These calculated values have been blurred a little, so none is exact.

With the approximate HSE06 functional, the charge-state transition level (+/0) under the CBM for a H–Ag defect pair (H_i–Ag_Zn) in zinc oxide works out to about 2.67 eV.
For the ΔE_seg (deepest site) of the Au(Li) alloy at 500 K, approximate r2SCAN yields about 0.0 eV.
For Si on Al's site next to a vacancy of O in rhombohedral LaAlO3 (R-3c), the binding energy of the complex (neutral defects, positive if bound) expected from approximate HSE06 is 0.89 eV.
Modelling P2/c Lu2WO6(100) on Pnma MoO3(100) with approximate r²SCAN+rVV10 with HSE06 band edges, one finds that the conduction band step from the substrate to the film is about 3.5 eV.
Entry for monolayer GaSe on V(110) (remark: the sheet didn't stay whole): approximate r²SCAN+rVV10 ideal work of separation (unrelaxed) = about 3.75 J m⁻².
We consider the C-doped Ru (10-11) grain boundary (dopant at interstitial position 3, large-volume Ru site vacant, cell enlarged 2-fold), for which the approximate r2SCAN ΔE_seg per defect is -0.1 eV.
Going by approximate r²SCAN+rVV10 with HSE06 band edges, the conduction band step from the bottom layer to the top layer for the BiOCl/Mo0.5W0.5Se2 vdW heterojunction should be -1.02 eV.
Property: E(solute at interface) − E(solute in bulk Si0.5Ge0.5); system: substitutional B on Ge or Si sites at the Si0.5Ge0.5/Ge(001) interface (0.78×10¹⁴ per cm²) (remark: the alloy is an ordered stand-in); approximate r2SCAN value: about -0.18 eV.
The approximate HSE06 data give the segregation energy from bulk Si for Ge on (111) Si with Sn substitution for either Ge or Si at the interface (1.95×10¹⁴ per cm²) as -0.09 eV.
With exchange and correlation described by approximate r2SCAN, the migration barrier within the (0 0 1) plane for migration of the In interstitial in trigonal lanthanum oxide (P-3m1, hexagonal, triply positive) (remark: The lowest form's or the saddle's largest moves, in the smaller cell and then in HSE06, add up to over 0.8 Å, so HSE06's value is less sure) is 1.4 eV.
Using approximate HSE06, we find that the binding energy of the complex (neutral defects, positive if bound) for a Ga–Al defect pair (Ga_Ge–Al_Ge) in argutite (germanium dioxide) is about -0.19 eV.
Approximate HSE06 metastable charge-state transition level (4+/3+) under the CBM for a vacancy–N defect pair (V_O–N_O) in bixbyite indium oxide (Ia-3) (remark: the host may rearrange around N_O–v_O(+4)): 2.05 eV.
For vanadium migration by the interstitial mechanism in ZnS (F-43m, zinc-blende, charge +2, unpaired electrons: 3) (remark: By the program's test, r2SCAN's top is a crossing of two electronic states, and not a smooth saddle), the approximate r2SCAN energy barrier for three-dimensional migration is 1.7 eV.
